Properties predicted by machine learning for known or invented materials.

crystal; symmetry; functional; absorption cross section per particle volume (C_abs/V) for a small sphere immersed in water, 400 to 700 nm [μm²/μm³]
Zr3Co7B5C3; P4/nmm; ML-r²SCAN; 14.1
Y2Au3MgHf4; P-4m2; ML-r²SCAN; 18.2
Pr4AsTe3; Cmmm; ML-r²SCAN+rVV10; 11.7
TbPtGe; P-6m2; ML-r²SCAN; 22.0
MgCo12Si3; P4/mmm; ML-r²SCAN; 16.0
BaSr2Al6; P6/mmm; ML-r²SCAN; 18.1
Cu5Si2S7; Cc; ML-r²SCAN; 2.43
MgIn2Ca2; Cm; ML-r²SCAN+rVV10; 20.6